the Ti-Cu-Au compound Ti<sub>2</sub>CuAu [P4/mmm, #123] was studied in ML-r²SCAN, where its ρ equals 9.6 g/cm³.
Within ML-r2SCAN+rVV10, Ag<sub>2</sub>TlInCl<sub>6</sub> (silver thallium indium chloride) [R3, #146] is found to have a ρ of 4.86 g/cm³.
Mg<sub>4</sub>Ge<sub>7</sub>Mo<sub>2</sub>O<sub>21</sub> [P2<sub>1</sub>/m, #11] was studied in ML-r2SCAN+U, where its ρ equals 4.83 g/cm³.
Within ML-HSE06, Ba<sub>2</sub>GaRuO<sub>6</sub> (barium gallium ruthenium oxide) [R-3, #148] is found to have a ρ of 7.00 g/cm³.
the K-Pt-In compound K<sub>2</sub>Pt<sub>2</sub>In [Immm, #71] was studied in ML-r2SCAN+rVV10, where its ρ equals 7.72 g/cm³.
Within ML-r²SCAN, the Zr-Mo-Pd compound Zr<sub>4</sub>MoPd<sub>3</sub> [P4/mmm, #123] is found to have a ρ of 8.70 g/cm³.
Within ML-r2SCAN+rVV10, the Ca-Pt-Ga compound CaPtGa<sub>4</sub> [Cmcm, #63] is found to have a ρ of 7.82 g/cm³.
YSbS<sub>3</sub> [P2<sub>1</sub>/c, #14] was studied in ML-r2SCANh, where its ρ equals 4.16 g/cm³.